Machine-learning estimates, not calculations

According to ML-estimated r2SCAN+rVV10, the Hf₂S (101̄2)/CuS (0001) interface has a work of separation of 3.58 J/m².
According to ML-estimated r2SCAN+rVV10, the Ag₃Sn (100)/MgAu (111) interface has a work of separation of 1.73 J/m².
According to ML-estimated r2SCAN+rVV10, the LaPt₂ (100)/ZrPtGe (100) interface has a work of separation of 3.4 J/m².
According to ML-estimated r2SCAN+rVV10, the V₂GaC (0001)/Ti₅Si₃ (0001) interface has a work of separation of 4.93 J/m².
According to ML-estimated r2SCAN+rVV10, the GeS (100)/KLaO₂ (0001) interface has a work of separation of 0.23 J/m².
According to ML-estimated r2SCAN+rVV10, the LiGa (111)/V₈N (100) interface has a work of separation of 2.79 J/m².
At the ML-estimated r2SCAN+rVV10 level, Ni(001) on NiSi2(111) (fluorite structure) (remark: this method has passed no lab check, and failed one on pairs that react) shows a work of separation of 4.11 J/m².
According to ML-estimated r2SCAN+rVV10, the SrNbO₃ (010)/CaO (100) interface (remark: this method failed a lab check: work of separation) has a work of separation of 1.21 J/m².
According to ML-estimated r2SCAN+rVV10, Pm-3m RuAl(100) on Pm-3m SrZrO3(100) (remark: this method failed a lab check: work of separation) has a work of separation of 2.92 J/m².
At the ML-estimated r2SCAN+rVV10 level, the TaTe₄ (100)/Co₂MnGa (110) interface shows a work of separation of 1.45 J/m².
According to ML-estimated r2SCAN+rVV10, the polar orthorhombic ZrO₂ (110)/NdAlO₃ (112̄0) interface has a work of separation of 2.42 J/m².
At the ML-estimated r2SCAN+rVV10 level, the Mo₂N (001)/MgRh₂O₄ (100) interface (remark: this method failed a lab check: work of separation) shows a work of separation of 3.5 J/m².